Output of a DFT surrogate for real and hypothetical materials (not calculations)

Calculations on a (001)-oriented KTaN₂ surface (P4/nmm, #129) (from the bulk band edges) with ML-HSE06 hybrid DFT yield an IP of 2.90 eV.

Calculations on the (10-10) surface of ScPd2Ta2 (P-3m1) with ML-r2SCAN meta-GGA yield an E_surf of 1.90 J m⁻².